Within ML-r2SCAN meta-GGA, Y$_2$CuAl$_3$ (#69) is found to have an interband ε2 (1.5 eV) of 18.3.
Within ML-r2SCAN + SOC, LiLaBr$_4$ (#10) is found to have a conduction spin splitting of 0.0 meV.